Estimated by a model fitted to DFT

When the Fe_Hf-N_O associate in o-HfO2 (space group Pca21) is calculated with surrogate HSE06 (remark: shallow levels aren't counted), the charge-state transition level (4+/3+) referenced to the VBM is 0.94 eV.
We ran ML-predicted HSE06 on the Cl_C-Co_i associate in 4H-SiC (remark: shallow levels aren't counted) and found that its charge-state transition level (4+/3+) under the CBM is 2.36 eV.